A fitted model's guesses for known or invented materials (not calculations):

We ran ML-r²SCAN+rVV10 with HSE06 band edges on the LiGaO2(100)/Pt(001) interface and found that its electron Schottky barrier is 2.23 eV. When the CaF2(110)/CoAl(110) interface is calculated with ML-r²SCAN+rVV10 with HSE06 band edges, the electron Schottky barrier is 3.82 eV.